{"formula": "monoclinic CaMgZnF6", "sg": "C2/m, No. 12", "xc": "ML-HSE06", "electronic permittivity": 2.0}